| Crystal | Space group | Functional | Ionization energy [eV] |
|---|---|---|---|
| CuScTe4 (0 0 1) surface | P-1, #2 | ML-r2SCAN+D4 | 4.97 |